| Crystal | Symmetry | Method | Elastic constant (C11) [GPa] |
|---|---|---|---|
| Ca20Y6Al2In3Ag9 | P1 | ML-r2SCAN | 56 |